Wherever a method is named below, the value is a machine-learned estimate of what it would give, not a calculation or measurement. Some random noise has been added.

In the ML-predicted HSE06 description of Fe at an interstitial site adjacent to S replacing O in alpha-quartz silica (No. 154), the binding energy (positive if they attract) (between neutral defects) is 0.32 eV.
For the complex binding energy (neutral defects, positive if bound) of In on W's site next to O on S's site in 2H-WS2 (P63/mmc), ML-predicted HSE06 yields 0.9 eV.
The ML-predicted HSE06 functional places the E_b (positive = bound) for neutral defects for a defect pair of a La substitutional on Ca and a B interstitial defect (La_Ca–B_i) in fluorite CaF2 at 0.89 eV.
For a system consisting of a pair made of a ruthenium substitutional on indium and the arsenic vacancy (Ru_In–V_As) in CuAu-I ordered InGaAs2 (P-4m2, an ordered alloy), the ML-predicted HSE06 pair binding energy (positive means attraction) for neutral pair from neutral constituents is -0.18 eV.
In the ML-predicted HSE06 description of Ti on Si's site next to interstitial C in 4H-SiC (P63mc), the E_bind for neutral defects (isolated defects minus complex) is 1.0 eV.
For Mg on Sn's site next to P on O's site in rutile SnO2 (P42/mnm), the binding energy of the complex (energy cost of separating the pair) for neutral pair from neutral constituents expected from ML-predicted HSE06 is about 4.52 eV.
The ML-predicted HSE06 functional places the binding energy E_b for neutral pair from neutral constituents (isolated defects minus complex) for a pair made of a F-on-O substitution and a Be-on-Si substitution in hafnon (HfSiO4) at 6.9 eV.
The ML-predicted HSE06 result for the E$_b$ for neutral pair from neutral constituents (isolated defects minus complex) of a vacancy of O next to interstitial Cr in InGaZnO4 (P2/m, an ordered alloy) is about 0.98 eV.
If you need the binding energy (positive if they attract) (between neutral defects) for a vacancy of O next to interstitial Zn in HfZrO4 (Pc, an ordered alloy), ML-predicted HSE06 gives 1.5 eV.
When the Sn–Be complex (Sn_Cu–Be_Cu) in Cu2O (Pn-3m) is treated with ML-predicted HSE06, the Eb (isolated defects minus complex) for neutral defects is about 1.6 eV.
Entry for a defect pair of Se-site Br and Se-site S (BrSe–SSe) in zinc-blende ZnSe (#216): ML-predicted HSE06 association energy (isolated defects minus complex) for neutral pair from neutral constituents = about 0.8 eV.
With exchange and correlation described by ML-predicted HSE06, the E_bind for neutral pair from neutral constituents (isolated defects minus complex) for La on Ca's site next to S on F's site in CaF2 (Fm-3m) is 5.1 eV.
